crystalline Ni₃Ir gate electrode on amorphous HfO₂ by ML-r2SCAN (remark: a learned potential made the glass) -> unrelaxed W_sep 1.59 J m⁻²